Machine-learning estimates, not calculations

HfN(100) (Fm-3m) on top of Ca4Al6O13(100) (I-43m) | ML-r2SCAN+rVV10 (remark: this method failed a lab check: work of separation) | work of separation (WoS) 2.44 J m-2
Er(0001) (P6_3/mmc) on top of SrMg(111) (Pm-3m) | ML-r2SCAN+rVV10 | work of separation (WoS) 1.79 J m-2
I4/mmm Gd2BiO2(001) on Pm-3m Cu3Au(111) | ML-r2SCAN+rVV10 | work of separation (WoS) 2.53 J m-2
CaTiO3(010) (Pnma) on top of AlGa3N4(010) (Cm) [wurtzite (11-20)] | ML-r2SCAN+rVV10 | work of separation (WoS) 2.57 J m-2